V₂O [#164]
functional: ML-r²SCAN
bulk modulus: 194 GPa

SeGa₆₄ [#215]
functional: ML-r²SCAN
predicted band gap: 0.00 eV

Ru (11-20)/1L-phosphorene junction
functional: ML-r2SCAN+rVV10 with HSE06 band edges
remark: this method failed a lab check
electron barrier: 0.68 eV

CoZn2Ga [Pmmn], neutral Ga vacancy, Ga-rich
functional: ML-r²SCAN
formation energy: 1.05 eV

interface of AlP₀.₄₃₇₅Sb₀.₅₆₂₅ with InAs₀.₈₁₂₅P₀.₁₈₇₅, coherently strained to (110)-oriented InP
functional: ML-HSE06 + spin-orbit coupling
remark: this method failed a lab check
hole barrier from the first layer into the second: -0.15 eV

cubic CsF (100)/cubic ScN (100) heterostructure
functional: ML-r2SCAN+rVV10 with HSE06 band edges
valence offset (film less substrate): -5.29 eV

Mg3MoN4 [Pmn21], C on N's site
functional: ML-r2SCAN with HSE06 band edges
remark: further charges may be stable
transition level above valence band (+1/0): 0.94 eV

SrYAgGeI₂Cl₇ [#2], 300 K
functional: ML-r2SCAN+rVV10
isotopically pure lattice thermal conductivity: 0.41 W/(m K)